Cs2VF5Cl in Fmm2
functional: ML-r2SCAN+U+rVV10
enthalpy of formation: -2.99 eV/atom

Hf2GeO2 in P6_3/mmc
functional: ML-r2SCAN
enthalpy of formation: -2.34 eV/atom

MgGa4Si2W in Fm-3m
functional: ML-PBEsol
compression modulus: 103 GPa

4H-CdBr2(0001) [4H polytype]/hexagonal GaS(0001) interface
functional: ML-r2SCAN+rVV10 with HSE06 band edges
barrier height for holes going from the film to the substrate: -1.80 eV

Er2(C2O4)(HMoO3)2·4H2O in P-1
functional: ML-r2SCAN
static dielectric constant ε0: 7.3

cubic SrF2(111)/β-TeO3(11-20) interface
functional: ML-r2SCAN+rVV10 with HSE06 band edges
barrier height for holes going from the film to the substrate: 0.16 eV

amorphous Co83Na17 oxide
functional: ML-r2SCAN
remark: a learned potential made the glass
static dielectric constant ε0: 12.2

Cu(111)/LiNbO3(11−20)
functional: ML-r2SCAN+rVV10
remark: this method failed a lab check
interfacial cleavage energy: 0.87 J/m^2